Approximate values from a learned model for materials that may not exist:

* Ba3Pd7Pt2 [R-3m]: ML-r2SCAN Debye characteristic temperature 217 K
* ordered Ba0.5Sr0.5Br2 [P4bm]: ML-r2SCAN Debye characteristic temperature 169 K
* Ca3Ga3Ag4Ge3Pt2 [P4/mmm]: ML-r2SCAN Debye characteristic temperature 237 K
* GdNiSi [Pnma]: ML-r2SCAN Debye characteristic temperature 352 K
* BaY2PtO5 [P4/mbm]: ML-r2SCAN Debye characteristic temperature 405 K
* Hf2Pd2Cu [Cmcm]: ML-r2SCAN Debye characteristic temperature 270 K
* Y3CuSnSe7 [P2_1]: ML-r2SCAN+rVV10 Debye characteristic temperature 236 K
* HfCo2CuNiIrO10 [P3m1]: ML-r2SCAN+U Debye characteristic temperature 496 K
* Sc6AlB10S2 [P-6m2]: ML-r2SCAN Debye characteristic temperature 916 K
* La7VGe2Pd3 [C2]: ML-r2SCAN Debye characteristic temperature 186 K
* Tm2Co6B [Fm-3m]: ML-r2SCAN Debye characteristic temperature 345 K
* TiFeRhPd [Pmmm]: ML-r2SCAN Debye characteristic temperature 406 K
* Zr5Co4Al [P4/m]: ML-r2SCAN Debye characteristic temperature 360 K
* Pr2Ti2Fe8CuB4 [P4/mmm]: ML-r2SCAN Debye characteristic temperature 396 K
* In2RbTe [R-3m]: ML-r2SCAN+rVV10 Debye characteristic temperature 152 K
* Mo5B3 [I4/mcm]: ML-r2SCAN Debye characteristic temperature 643 K
* LiTiSnP3O12 [R3]: ML-r2SCAN Debye characteristic temperature 571 K
* Al6PPd2 [Pbcm]: ML-r2SCAN Debye characteristic temperature 414 K
* BaMg5In2 [Immm]: ML-r2SCAN Debye characteristic temperature 272 K
* CaIn2O4 [Fd-3m]: ML-r2SCAN Debye characteristic temperature 379 K
* Cd4Ti3O10 [Pbca]: ML-r2SCAN Debye characteristic temperature 495 K
* Cs2YBiP4Se6S6 [P1]: ML-r2SCAN+rVV10 Debye characteristic temperature 171 K
* PtCu6 [Fm-3m]: ML-r2SCAN Debye characteristic temperature 336 K
* YOs2B2 [Fddd]: ML-r2SCAN Debye characteristic temperature 326 K